Crystal	Symmetry	System	Theory	Remark	Result
monoclinic In2SiO5	C2/c	-	ML-r2SCANh, of the electrons alone, at long wavelengths	-	refractive index (RI) 1.84
monoclinic potassium silver telluride (KAg3Te2)	C2/m	interstitial hydrogen atom (H_i)	ML-r2SCAN with HSE06 band edges	further charges may be stable	(-/0) charge transition level below the CBM 0.43 eV
CaTiO3(001)/RbYS2(10-14) interface	-	-	ML-r2SCAN+rVV10	-	shortest distance across the interface 2.27 angstrom
Al4W5Ta	P4/mmm	-	ML-r2SCAN	-	Q_LSP (−ε′/ε″) at 633 nm 0.06
BaSrGa4S8	Imm2	-	ML-r2SCAN	-	refractive index anisotropy (Δn) 0.101
rhombohedral mercury indium oxide (HgInO2)	R-3m	evaluated at temperature T = 300 K	ML-r2SCAN	-	tunnelling contribution as a percentage of thermal conductivity 1.4
hexagonal Y4RuSbGa2	P-6m2	-	ML-r2SCAN	-	bulk modulus divided by modulus of rigidity 2.38
orthorhombic cesium manganese oxide (Cs2MnO2)	Immm	evaluated at temperature T = 300 K	ML-r2SCAN	-	phonon frequency at which cumulative κ_lat reaches 50% of the total 42.5 cm-1